Task: estimate the ML-r²SCAN result for the (11-20) surface plane of rhombohedral Hf-Rh-Ag compound Hf₂Rh₃Ag in R-3m.
Answer: electron work function 4.2 eV

Task: estimate the ML-GGA-PBEsol result for orthorhombic TcCd₁₁As₂₄ (technetium cadmium arsenide) in C222.
Answer: shear elastic modulus 19 GPa

Q: What does ML-r²SCAN+rVV10 give for Ga(010) on HfO2(100) (polar orthorhombic hafnia structure) (remark: this method failed a lab check)?
A: The interfacial cleavage energy is 0.9 J m-2.

Q: What does ML-r²SCAN give for a neutral vacancy on the Sc sublattice (V_Sc) in tetragonal Sc-Zr-Pd compound ScZr₂Pd₉ in P4/mmm (scandium chemical potential at its upper limit)?
A: The defect formation enthalpy ΔHf is 4.3 eV.

Q: What does ML-r²SCAN+rVV10 give for RaLaCuSeS2 in Cmcm (remark: without LO-TO splitting)?
A: The highest phonon wavenumber at q = 0 (without LO–TO splitting) is 270 1/cm.

Q: What does ML-r²SCAN with HSE06 band edges give for a NbH₂/AlN(000-1) Schottky junction (remark: this method failed a lab check)?
A: The n-SBH is 3.3 eV.

Task: estimate the ML-r²SCAN result for trigonal Sr-Na compound SrNa₂ in P-3m1.
Answer: electron-phonon resistivity at 300 K 11 μΩ cm

Q: What does ML-HSE give for the (331) surface plane of cubic Cs₂LiDyBr₆ (cesium lithium dysprosium bromide) in Fm-3m (from the bulk band edges) (remark: 4f levels left out)?
A: The ionization potential is 7.4 eV.